# Values estimated by a neural network (not simulated directly)

formula	symmetry	system	method	remark	result
ZrHf4N6	Cmcm	(130) surface	ML-DFT (PBEsol)	-	WF 2.42 eV
amorphous Al0.49Y0.27Si0.24Ox	-	-	an ML model of a learned potential	-	volumetric mass density 3.44 g/cm³
MgAl3Ru2W6C2	P4mm	-	ML-DFT (r2SCAN)	-	bulk modulus 233 GPa
InxGa1−xAs (x = 0.875)/In0.25Al0.75As0.5Sb0.5, pseudomorphic on InP(001)	-	-	ML-HSE06+SOC	this method failed a lab check	ΔEv (In0.875Ga0.125As relative to In0.25Al0.75As0.5Sb0.5) -0.07 eV